Estimated by a model fitted to DFT

compound	functional	remark	result
RuAl(110) on CaWO4(112) (scheelite structure)	surrogate r²SCAN+rVV10	this method failed a lab check: a work of adhesion's change between two substrates	reversible work per unit area to separate the interface into two free surfaces 0.76 J m-2
Fm-3m VH2(110) on P63/mmc Li3As(10-11)	surrogate r²SCAN+rVV10	this method failed a lab check: work of separation	work per unit area to separate the interface into two free surfaces 1.28 J m-2
film of tetragonal XeF₂(101) on pyroxene-type BiGaO₃(001)	surrogate r²SCAN+rVV10	-	work per unit area to separate the interface into two free surfaces 0.49 J m-2
film of L12 NbRh₃(110) on hexagonal CuAlO₂(101̄0)	surrogate r²SCAN+rVV10	this method failed a lab check: work of separation	work per unit area to separate the interface into two free surfaces 1.53 J m-2
film of fcc Cu(111) on orthorhombic Ni₂Ge(101)	surrogate r²SCAN+rVV10	-	work per unit area to separate the interface into two free surfaces 3.05 J m-2
film of hexagonal Re(101̄1) on cubic HfB₁₂(100)	surrogate r²SCAN+rVV10	-	work per unit area to separate the interface into two free surfaces 5.45 J m-2
film of tetragonal Ta₄N₅(100) on orthorhombic BaPd(010)	surrogate r²SCAN+rVV10	-	work per unit area to separate the interface into two free surfaces 1.7 J m-2
Pca21 CoAsS(100) on F-43m ZnS(100)	surrogate r²SCAN+rVV10	-	work per unit area to separate the interface into two free surfaces 0.74 J m-2
film of tetragonal AgYTe₂(101) on rhombohedral KTbS₂(0001)	surrogate r²SCAN+rVV10	-	work per unit area to separate the interface into two free surfaces 0.38 J m-2
film of orthorhombic KNbO₃(100) on cubic SrTiO₃(110)	surrogate r²SCAN+rVV10	-	work per unit area to separate the interface into two free surfaces 0.82 J m-2
film of InSe(0001) [P6₃/mmc] on tetragonal Ba₂ZnN₂(110)	surrogate r²SCAN+rVV10	-	work per unit area to separate the interface into two free surfaces 0.45 J m-2
film of tetragonal Hf₃Si₂(111) on orthorhombic CuTe(001)	surrogate r²SCAN+rVV10	-	work per unit area to separate the interface into two free surfaces 1.81 J m-2
Pna21 CdP2(100) on Cmc21 Ca3Ti2O7(100)	surrogate r²SCAN+rVV10	-	work per unit area to separate the interface into two free surfaces 0.77 J m-2
R-3m NaRhO2(0001) on P63mc ZnO(0001)B	surrogate r²SCAN+rVV10	-	work per unit area to separate the interface into two free surfaces 2.07 J m-2
film of cubic V₃Si(110) on cubic TbHg(100)	surrogate r²SCAN+rVV10	-	work per unit area to separate the interface into two free surfaces 3.44 J m-2
film of rock-salt PaN(100) on monazite-type LaVO₄(010)	surrogate r²SCAN+rVV10	this method failed a lab check: work of separation	work per unit area to separate the interface into two free surfaces 2.27 J m-2
Zn(0001) coating on HfO₂(001) (baddeleyite type)	surrogate r²SCAN+rVV10	this method failed a lab check: a work of adhesion's change between two substrates	reversible work per unit area to separate the interface into two free surfaces 0.76 J m-2
film of cubic HfN(100) on ferroelectric orthorhombic HfO₂(100)	surrogate r²SCAN+rVV10	this method failed a lab check: work of separation	work per unit area to separate the interface into two free surfaces 2.2 J m-2
film of hexagonal Pt₂Si₃(101̄0) on hexagonal WC(101̄0)	surrogate r²SCAN+rVV10	-	work per unit area to separate the interface into two free surfaces 2.91 J m-2
film of rutile IrO₂(100) on chalcopyrite CuInTe₂(110)	surrogate r²SCAN+rVV10	this method failed a lab check: work of separation	work per unit area to separate the interface into two free surfaces 1.49 J m-2
Pm-3m TmMg(100) on I4/mcm Mo2B(001)	surrogate r²SCAN+rVV10	-	work per unit area to separate the interface into two free surfaces 3.87 J m-2
film of tetragonal TaO₂(100) on rhombohedral Sb₂Te₃(0001)	surrogate r²SCAN+rVV10	this method failed a lab check: work of separation	work per unit area to separate the interface into two free surfaces 0.25 J m-2
film of cubic ScB₁₂(100) on rhombohedral Ti₅Al₂C₃(0001)	surrogate r²SCAN+rVV10	-	work per unit area to separate the interface into two free surfaces 5.05 J m-2
film of orthorhombic FeB(110) on cubic Cs₂SnCl₆(110)	surrogate r²SCAN+rVV10	this method failed a lab check: work of separation	work per unit area to separate the interface into two free surfaces 0.41 J m-2
film of cubic NbRuSb(110) on spinel MgSc₂S₄(110)	surrogate r²SCAN+rVV10	-	work per unit area to separate the interface into two free surfaces 1.54 J m-2
film of orthorhombic Cu₂GeTe₃(101) on cubic Li₂Se(111)	surrogate r²SCAN+rVV10	this method failed a lab check: work of separation	work per unit area to separate the interface into two free surfaces 0.5 J m-2
film of L12 ThRh₃(110) on perovskite PrScO₃(100)	surrogate r²SCAN+rVV10	this method failed a lab check: work of separation	work per unit area to separate the interface into two free surfaces 2.32 J m-2
film of cubic Ca(100) on orthorhombic Ba₅Sb₄(100)	surrogate r²SCAN+rVV10	this method failed a lab check: work of separation	work per unit area to separate the interface into two free surfaces 1.15 J m-2
film of tetragonal TiAl₃(101) on tetragonal MoSi₂(101)	surrogate r²SCAN+rVV10	-	work per unit area to separate the interface into two free surfaces 3.28 J m-2
film of α-Pt₂Si(100) on tetragonal BaZrN₂(001)	surrogate r²SCAN+rVV10	this method failed a lab check: work of separation	work per unit area to separate the interface into two free surfaces 1.17 J m-2
film of tetragonal Mo₂B(001) on hcp Os(101̄0)	surrogate r²SCAN+rVV10	-	work per unit area to separate the interface into two free surfaces 6.32 J m-2
film of cubic LaRu₂(111) on TiSi2-type RuAl₂(001)	surrogate r²SCAN+rVV10	this method failed a lab check: work of separation	work per unit area to separate the interface into two free surfaces 2.49 J m-2